Q: What does ML-r2SCAN+rVV10 give for amorphous Te79Nb17Ta4 oxide (remark: a learned potential made the glass)?
A: The ρ is 5.50 g/cm³.

Task: estimate the ML-HSE06 result for Mn_Zr in ordered Hf0.5Zr0.5O2 (#4) (remark: further charges may be stable).
Answer: acceptor ionization energy (1-/0) 1.79 eV

Task: estimate the ML-r2SCAN+rVV10 result for a dilute Ga solute in Bi (C2/m).
Answer: solution energy E_sol (elemental solute reference) 0.42 eV

Task: estimate the ML-r2SCAN+rVV10 result for amorphous In64Na28Hf8 oxide (remark: a learned potential made the glass).
Answer: ΔEf -2.02 eV per atom

Q: What does ML-r2SCAN+rVV10 give for the Fm-3m TiC(100)/R-3m Ba3Nb2O8(01-15) interface (remark: this method failed a lab check)?
A: The work of separation W_sep is 0.98 J m-2.

Task: estimate the ML-HSE06 result for Sr2MgMoO6 (I4/m).
Answer: ε∞ 4.18

Q: What does an ML model of a dielectric-dependent hybrid with spin–orbit coupling give for the interface of β-Al1.25Ga0.75O3 with β-Al0.5In0.25Ga1.25O3, pseudomorphic on β-Al0.25Ga1.75O3(010) (remark: this method failed a lab check)?
A: The conduction band step from the first layer to the second layer is -1.10 eV.

Q: What does ML-r²SCAN give for Zr2BN (#123)?
A: The E_form is -1.33 eV per atom.

Q: What does ML-r²SCAN give for ScMoP2 (#164)?
A: The E_form is -1.06 eV per atom.

Task: estimate the ML-r²SCAN result for the (001) facet of ZrTa5C2 (#123).
Answer: vacuum work function 3.28 eV

Q: What does ML-r²SCAN give for MgScGaS4 (Imma)?
A: The electron effective mass m* is 0.244 m_e.

Task: estimate the ML-r²SCAN result for the IrSn/CdTe(001) interface.
Answer: interfacial energy γ 0.81 J m-2

Task: estimate the ML-r2SCAN+rVV10 result for Zn(0001)/Mo2N(101) (remark: this method failed a lab check).
Answer: work of separation W_sep 2.22 J m-2

Q: What does an ML model of the study of adsorption in HSE06 (starting from r2SCAN's structures) give for the (111) facet of NaPdIn2 (#225)?
A: The energy of adsorption of OH from the Heyd–Scuseria–Ernzerhof (HSE06) functional is -0.63 eV.

Q: What does ML-r²SCAN give for the (100) facet of SrCu2As2 (#141)?
A: The surface energy per unit area is 0.54 J m-2.

Q: What does ML-r²SCAN give for the (110) facet of Y6Pa6Sb3N20 (#62)?
A: The surface energy per unit area is 1.21 J m-2.